Learned estimates of DFT results for real and hypothetical materials (not first-principles results):

When Na2Al4O7 (sodium aluminum oxide) [P-1, #2] is calculated with ML-r2SCAN + SOC, the conduction-band spin splitting is 0.0 meV. When KRbSeO3 [P-3m1] is calculated with ML-r2SCAN shifted to the HSE06 gap, the ideal solar cell efficiency η (thickness L = 0.5 μm, direct absorption) is 0.0 %. When the Sc-Hf-Co compound ScHfCo [C2/m, #12] is calculated with ML-r2SCAN, the imaginary dielectric function ε2 (interband only) at 1.25 eV is 27.6. When In2Fe25Ni2Sb6 (indium iron nickel antimonide) [P4/mmm, #123] is calculated with ML-r2SCAN, the imaginary dielectric function ε2 (interband only) at 3 eV is 13.1.